Estimates for ideal, clean interfaces

Formula, Functional, Remark, Result
cubic BaSnO₃ (100)/orthorhombic PdSe₂ (001) interface, ML-predicted r2SCAN+rVV10, -, work per unit area to separate the interface into two free surfaces 0.7 J m⁻²
cubic Si (100)/tetragonal ZnIn₂Se₄ (001) interface, ML-predicted r2SCAN+rVV10, -, work per unit area to separate the interface into two free surfaces 1.5 J m⁻²
Nb (110)–Al-terminated 211 MAX-type Ti₂AlC (0001) interface, ML-predicted r2SCAN+rVV10, "this method has passed no lab check, and failed one on pairs that react", reversible work per unit area to separate the interface into two free surfaces 3.9 J m⁻²
tetragonal YSi₂ (001)/tetragonal Hf₃Ge₂ (111) interface, ML-predicted r2SCAN+rVV10, -, work per unit area to separate the interface into two free surfaces 3 J m⁻²
cubic TaC (100)/orthorhombic CuSe₂ (101) interface, ML-predicted r2SCAN+rVV10, -, work per unit area to separate the interface into two free surfaces 1.2 J m⁻²
C2/m NbTe2(10-1) on Pm-3m TiRu(110), ML-predicted r2SCAN+rVV10, -, work per unit area to separate the interface into two free surfaces 1.9 J m⁻²
trigonal Ag₂F (011̄1)/tetragonal Mo₃B₂ (100) interface, ML-predicted r2SCAN+rVV10, -, work per unit area to separate the interface into two free surfaces 2.6 J m⁻²
hexagonal Sc₅Ge₃ (0001)/cubic Al (100) interface, ML-predicted r2SCAN+rVV10, -, work per unit area to separate the interface into two free surfaces 2.3 J m⁻²
cubic TmIn₃ (100)/hexagonal NbSe₂ (0001) interface, ML-predicted r2SCAN+rVV10, -, work per unit area to separate the interface into two free surfaces 1.5 J m⁻²
Fm-3m Pd(111) on Im-3m Na(110), ML-predicted r2SCAN+rVV10, -, work per unit area to separate the interface into two free surfaces 2 J m⁻²
hexagonal YB₂ (112̄0)/tetragonal AlInAs₂ (001) [zincblende (100)] interface, ML-predicted r2SCAN+rVV10, this method failed a lab check: work of separation, work per unit area to separate the interface into two free surfaces 2.1 J m⁻²
Fm-3m NiSi2(110) on Fm-3m MnS(100), ML-predicted r2SCAN+rVV10, this method failed a lab check: work of separation, work per unit area to separate the interface into two free surfaces 0.8 J m⁻²
cubic TmIn₃ (111)/hexagonal K₃As (0001) interface, ML-predicted r2SCAN+rVV10, this method failed a lab check: work of separation, work per unit area to separate the interface into two free surfaces 0.6 J m⁻²
P63/mmc Ti3AlC2(0001) on Ibam Ti6Ge5(110), ML-predicted r2SCAN+rVV10, -, work per unit area to separate the interface into two free surfaces 4 J m⁻²
tetragonal Ir₃Si (101)/monoclinic In₂Si₂O₇ (110) interface, ML-predicted r2SCAN+rVV10, this method failed a lab check: work of separation, work per unit area to separate the interface into two free surfaces 1.6 J m⁻²
tetragonal TaP (001)/cubic RbBr (100) interface, ML-predicted r2SCAN+rVV10, this method failed a lab check: work of separation, work per unit area to separate the interface into two free surfaces 0.7 J m⁻²
cubic YRh₂ (111)/hexagonal BeO (0001)A interface, ML-predicted r2SCAN+rVV10, this method failed a lab check: work of separation, work per unit area to separate the interface into two free surfaces 2.8 J m⁻²
cubic TbAs (100)/monoclinic Gd₃BiO₃ (201̄) interface, ML-predicted r2SCAN+rVV10, this method failed a lab check: work of separation, work per unit area to separate the interface into two free surfaces 1 J m⁻²
cubic ThN (100)/cubic Bi₂Ir₂O₇ (100) interface, ML-predicted r2SCAN+rVV10, -, work per unit area to separate the interface into two free surfaces 4.3 J m⁻²
orthorhombic BaMgF₄ (010)/cubic VFeSb (110) interface, ML-predicted r2SCAN+rVV10, -, work per unit area to separate the interface into two free surfaces 0.7 J m⁻²
P-3m1 MgCl2(0001) on P-6m2 InSe(0001), ML-predicted r2SCAN+rVV10, -, work per unit area to separate the interface into two free surfaces 0.2 J m⁻²
R-3m RbLuSe2(10-11) on P21/c Ba3P14(010), ML-predicted r2SCAN+rVV10, -, work per unit area to separate the interface into two free surfaces 0.4 J m⁻²
hexagonal Ti₃SiC₂ (0001)/trigonal HfTe₂ (0001) interface, ML-predicted r2SCAN+rVV10, -, work per unit area to separate the interface into two free surfaces 1.9 J m⁻²
tetragonal MnIr (110)/tetragonal CuGaSe₂ (110) interface, ML-predicted r2SCAN+rVV10, this method failed a lab check: work of separation, work per unit area to separate the interface into two free surfaces 2.1 J m⁻²
orthorhombic AgCu₂PS₄ (010)/trigonal CaZn₂P₂ (101̄1) interface, ML-predicted r2SCAN+rVV10, -, work per unit area to separate the interface into two free surfaces 0.5 J m⁻²
Fm-3m BaF2(110) on P41212 TeO2(110), ML-predicted r2SCAN+rVV10, -, work per unit area to separate the interface into two free surfaces 0.3 J m⁻²
cubic PaN (111)/TiSi₂ (010) [Cmcm] interface, ML-predicted r2SCAN+rVV10, -, work per unit area to separate the interface into two free surfaces 3.8 J m⁻²
Pnma NiGe(001) on Pm-3m SrTiO3(100), ML-predicted r2SCAN+rVV10, this method failed a lab check: work of separation, work per unit area to separate the interface into two free surfaces 1 J m⁻²
tetragonal V₈N (100)/tetragonal Sn (101) interface, ML-predicted r2SCAN+rVV10, -, work per unit area to separate the interface into two free surfaces 3.2 J m⁻²
hexagonal TaB₂ (0001)/tetragonal Hf₂Si (211) interface, ML-predicted r2SCAN+rVV10, -, work per unit area to separate the interface into two free surfaces 4.8 J m⁻²
tetragonal MoSi₂ (101)/monoclinic TiO (201) interface, ML-predicted r2SCAN+rVV10, -, work per unit area to separate the interface into two free surfaces 2.9 J m⁻²
cubic ZnSe₂ (110)/cubic HfO₂ (110) interface, ML-predicted r2SCAN+rVV10, -, work per unit area to separate the interface into two free surfaces 0.5 J m⁻²